ML-r2SCAN+rVV10 predicts that C2H4SrCl2N4 (space group P21/c) has an electron band mass of 2.7 m_0. ML-r2SCAN+rVV10 predicts that CdAl4Sb4S (space group No. 82) has a modulus of rigidity (G) of 27 GPa. ML-DFT-r2SCAN predicts that the In8As7P(110) surface (space group No. 216) has an E_vac − E_VBM of 5.1 eV. ML-r2SCAN+rVV10 gives the Ca3MgSe4(100) surface (space group No. 139) a surface formation energy of 0.5 J/m².